Machine-learning estimates, not calculations

| Formula | Functional | Remark | Result |
|---|---|---|---|
| Pnma TiB(001) on Fm-3m TiC(100) | surrogate r²SCAN+rVV10 | - | work of separation per unit area 4.9 J/m² |
| LaSF(101) on Sr$_{3}$Sn$_{2}$O$_{7}$(100) | surrogate r²SCAN+rVV10 | - | work of separation per unit area 0.83 J/m² |
| CuGaSe$_{2}$(110) on BeTe(110) | surrogate r²SCAN+rVV10 | - | work of separation per unit area 1.15 J/m² |
| YPt$_{2}$(111) on WS$_{2}$(0001) | surrogate r²SCAN+rVV10 | this method failed a lab check: work of separation | work of separation per unit area 1.37 J/m² |
| Fm-3m HgF2(111) on Fm-3m RaF2(111) | surrogate r²SCAN+rVV10 | - | work of separation per unit area 2.78 J/m² |
| polar orthorhombic ZrO$_{2}$(100) on triclinic HfZrO$_{4}$(001) [baddeleyite (001)] | surrogate r²SCAN+rVV10 | - | work of separation per unit area 3.56 J/m² |
| P-62m TaN(11-20) on Cmc21 MoP2(111) | surrogate r²SCAN+rVV10 | - | work of separation per unit area 1.47 J/m² |
| Pb(001) on CdF2(110) (fluorite structure) | surrogate r²SCAN+rVV10 | this method failed a lab check: a work of adhesion's change between two substrates | interface separation energy 0.65 J/m² |
| P63/mmc MnBi(10-10) on Fm-3m TiC(100) | surrogate r²SCAN+rVV10 | - | work of separation per unit area 1.18 J/m² |
| SrNbO$_{3}$(100) on MoO$_{3}$(100) | surrogate r²SCAN+rVV10 | this method failed a lab check: work of separation | work of separation per unit area 3.3 J/m² |
| Fe$_{3}$Al(100) on CoPt(001) | surrogate r²SCAN+rVV10 | - | work of separation per unit area 4.95 J/m² |
| TaNi$_{2}$(112) on RbTbSe$_{2}$(10$\bar{1}$4) | surrogate r²SCAN+rVV10 | this method failed a lab check: work of separation | work of separation per unit area 1.83 J/m² |
| TmAu(111) on Ga$_{4}$GeO$_{8}$(20$\bar{1}$) | surrogate r²SCAN+rVV10 | this method failed a lab check: work of separation | work of separation per unit area 1.67 J/m² |
| Cmcm VB(010) on P4/mmm MnIr(110) | surrogate r²SCAN+rVV10 | - | work of separation per unit area 5.34 J/m² |
| ZrMo$_{2}$O$_{8}$(001) on PrScO$_{3}$(100) | surrogate r²SCAN+rVV10 | - | work of separation per unit area 1.49 J/m² |
| Fm-3m CrN(100) on P-42m AgIn5Se8(001) | surrogate r²SCAN+rVV10 | - | work of separation per unit area 0.76 J/m² |